ML-r²SCAN predicts that Sn₂ZnLa₃ [Cmcm] has an elastic constant (C12) of 37 GPa.
ML-r²SCAN predicts that Ni₂MgSb [R-3m] has a states at the Fermi level of 0.416 per eV per atom.
ML-r²SCAN+U predicts that La2CoMnO6 [P21/c] has a vibrational free energy (200 K) of 47.1 meV/atom.
ML-HSE06 predicts that chlorine incorporated on the oxygen sublattice (Cl_O) in Ag₂O₃ [Fdd2] (remark: further charges may be stable) has a transition level below conduction band (+1/0) of 0.26 eV.
ML-r²SCAN gives Sc₁₂CeSiN₁₀ [P-3m1] a resistivity times mean free path along best axis of 20.6 ×10⁻¹⁶ Ω m².
ML-r²SCAN predicts that TaBa₂N₃ [Cmce] has an elastic constant (C44) of 27.7 GPa.
ML-r²SCAN predicts that Zn2FePt [P4/mmm] has a largest spin moment within a sphere of 3.01 μB.
ML-r²SCAN gives Mn₂SiNi₃Ir₁₀S₂₀ [R3m] a vibrational free energy (600 K) of -99 meV/atom.
ML-r²SCAN gives GaPd₇Sb₂ [I4/mmm] a colour CIELAB (L*) of 82.9.
ML-r²SCAN gives Ir₃Bi₂Co₁₅O₃₀ [R3] an electron polaron binding of 72 meV.
ML-r²SCAN predicts that La2AlSnGe6Pd10 [P-4m2] has a Young's modulus of 103 GPa.
ML-r²SCAN gives MgSb2O6 [P21/c] a Debye temperature of the mean phonon frequency of 796 K.
ML-r²SCAN with HSE06 band edges gives sulfur incorporated on the nitrogen sublattice (S_N) in Si₂CN₄ [Aea2] (remark: further charges may be stable) a transition level below conduction band (+1/0) of 2.96 eV.
ML-r²SCAN+rVV10 gives Sn₆Y₆SbSe₇ [Cmmm] a predicted band gap with spin-orbit coupling of 0.00 eV.
ML-r²SCAN+rVV10 shifted to the HSE06 gap predicts that Cd₆Al₄Ge₃Te₄S₁₄ [P-3m1] has a direct absorption at 589 nm of 0.2 per μm.
ML-DD-RSH-CAM gives a vacant sulfur site (Va_S) in orthorhombic GaAgS₂ (remark: further charges may be stable) a transition level below conduction band (0/-1) of 0.52 eV.